Estimated by a model fitted to DFT

estimated HSE06 gives a complex of Ca substituting for Zr and interstitial O in monoclinic ZrO2 (space group P21/c) (remark: shallow levels aren't counted) a +1/0 transition level relative to the CBM (downward) of 4.37 eV.
ML-HSE06 predicts that a complex of substitutional N on the B sublattice and Si in place of one B atom in hexagonal BN (remark: shallow levels aren't counted) has a CBM-referenced depth of ε(+2/+1) of 5.01 eV.
surrogate HSE06 predicts that the I_O-Mg_Ga complex in beta-Ga2O3 (remark: shallow levels aren't counted) has a ε(+2/+1) measured down from the conduction band edge of 3.19 eV.
ML-estimated HSE06 predicts that the first-neighbour pair formed by an interstitial H atom and substitutional Se on the C site in 4H-SiC (space group P63mc) (remark: shallow levels aren't counted) has a charge transition level (+1/-1) below the conduction band minimum of 0.07 eV.
ML-HSE06 gives the Ca_Hf-In_Hf pair in o-HfO2 (space group Pca21) (remark: shallow levels aren't counted) a CBM-referenced depth of ε(-1/-3) of 4.58 eV.
surrogate HSE06 predicts that the La-on-Si substitution and the Si_N substitutional defect on neighbouring sites in beta-Si3N4 (space group P63/m) (remark: shallow levels aren't counted) has a ε(+4/+3) measured down from the conduction band edge of 4.83 eV.
estimated HSE06 gives a vacancy left by a missing Ge atom and the Bi-on-Ge substitution side by side in α-Ge (remark: shallow levels aren't counted) a distance of the -1/-2 level below the conduction band of 0.33 eV.
ML-estimated HSE06 predicts that the 1NN complex of one F atom in place of a host N atom with substitutional Y on the Ga site in α-GaN (remark: shallow levels aren't counted) has an energy of the +2/0 transition below the conduction band bottom of 0.66 eV.
ML-HSE06 gives the first-neighbour pair formed by the F_O substitutional defect and Li substituting for Ti in rutile TiO2 (remark: shallow levels aren't counted) a distance of the +1/0 level below the conduction band of 3.04 eV.
ML-HSE06 gives C at a site normally held by Si adjacent to the Li_i defect in alpha-quartz SiO2 (space group P3221) (remark: shallow levels aren't counted) a CBM-referenced depth of ε(0/-1) of 1.96 eV.
estimated HSE06 predicts that a nearest-neighbor pair of a nitrogen atom occupying a silicon site and a La_Ge substitution in zinc-blende SiGe (space group F-43m) (an ordered alloy) (remark: shallow levels aren't counted) has a 0/-1 thermodynamic level below the CBM of 0.15 eV.
ML-HSE06 gives one Mn atom in an interstitial position and an interstitial O atom on neighbouring sites in silicon (remark: shallow levels aren't counted) a +2/+1 thermodynamic level below the CBM of 0.94 eV.
ML-predicted HSE06 predicts that Ge on Al's site next to interstitial Li in corundum (Al2O3) (remark: shallow levels aren't counted) has an energy of the -1/-2 transition below the conduction band bottom of 0.97 eV.
ML-HSE06 predicts that an extra, interstitial C atom beside Hf substituting for Y in C-type Y2O3 (remark: shallow levels aren't counted) has a -1/-2 transition level relative to the CBM (downward) of 0.03 eV.
ML-HSE06 predicts that a nearest-neighbor pair of substitutional O on the P sublattice and As at an In site in zinc-blende InP (space group F-43m) (remark: shallow levels aren't counted) has a E_C − ε(+1/0) of 0.16 eV.
ML-HSE06 gives a complex of Te substituting for O and Y at a Ge site in rutile GeO2 (space group P42/mnm) (remark: shallow levels aren't counted) an energy of the +3/+1 transition below the conduction band bottom of 2.73 eV.
surrogate HSE06 predicts that a vacancy left by a missing C atom in the first coordination shell of the Ni interstitial in diamond (C) (remark: shallow levels aren't counted) has a E_C − ε(0/-1) of 2.7 eV.
ML-estimated HSE06 predicts that one K atom in an interstitial position and Li on the Ga sublattice side by side in zinc-blende GaAs (remark: shallow levels aren't counted) has a depth of the 0/-1 level below the CBM of 1.34 eV.
ML-estimated HSE06 predicts that the Sr-on-Si substitution and La on the Hf sublattice side by side in hafnon, HfSiO4 (remark: shallow levels aren't counted) has a transition level below conduction band (-1/-2) of 4.87 eV.
ML-predicted HSE06 gives a single Hf atom replacing Sn immediately neighbouring one Mn atom in place of a host Sn atom in rutile SnO2 (remark: shallow levels aren't counted) a CBM-referenced depth of ε(0/-1) of 0.44 eV.
ML-estimated HSE06 gives the V_Al-K_i pair in rhombohedral LaAlO3 (remark: shallow levels aren't counted) a charge transition level (+1/0) below the conduction band minimum of 4.4 eV.
estimated HSE06 gives S at a site normally held by O paired with Na substituting for Sn at nearest-neighbour distance in litharge-type SnO (remark: shallow levels aren't counted) a CBM-referenced depth of ε(+1/0) of 0.3 eV.
ML-predicted HSE06 gives one La atom in place of a host Zr atom immediately neighbouring substitutional As on the O site in HfZrO4 (space group Pc) (an ordered alloy) (remark: shallow levels aren't counted) a depth of the 0/-2 level below the CBM of 2.75 eV.
estimated HSE06 predicts that the W_Ti substitutional defect immediately neighbouring Cl at a site normally held by O in tetragonal SrTiO3 (remark: shallow levels aren't counted) has a depth of the +3/+2 level below the CBM of 0.45 eV.